Estimates, from a fitted model

For each compound: ML-estimated volume per atom V₀ [Å³]; ML-estimated formation enthalpy [eV/atom]; ML-estimated hardness [HV]
Cu3Yb4O9 | 11.92 -2.6 693
Lu₄MnMg (F4̄3m) | 25.4 -0.11 290
CaHfS₃ | 21.8 -2.0 340
BaKAsS₄ | 28.0 -1.2 130
NbKGe₃O₉ | 15.11 -2.2 610
CoSrGe | 22.5 -0.44 440
EuV₃Ba₂O₇ | 13.51 -2.9 900
K₂NiH₂C₄N₄O | 15.20 -0.32 210
SnPr₂Se₅ | 25.0 -1.5 270
ReAsC₂₄S₂N₂Cl₄ | 17.97 0.25 320
CuGa₀.₂₇In₀.₇₃S₂ | 20.5 -0.64 310
ZnNdBaSe₃ (Cmcm) | 27.7 -1.9 240
Ca₂PdP₂O₈ | 13.28 -2.7 675
Zn₄LiH₁₈SClO₁₆ | 9.69 -1.3 120
Pt₃Cd₅ | 19.03 -0.34 310
Bi₂P₃H₃O₉ | 13.44 -1.7 320
Hg₀.₄Li₀.₆Cl | 21.7 -1.5 44
LiNaSe | 20.3 -1.4 110
Al₆K₃IO₁₀ (Pnma) | 16.85 -3.0 540
SrCuAs2O7 | 13.51 -1.8 520
Cs₆Si₃FeF₂₁ | 18.32 -3.3 210
Tb₃Li₁₄Na₂O₁₄ | 10.23 -2.5 523
BaO14P2W2Zn2 | 12.80 -2.4 654
Sr₂GaNb₀.₉₇Cr₀.₀₃O₆ | 12.19 -3.0 1000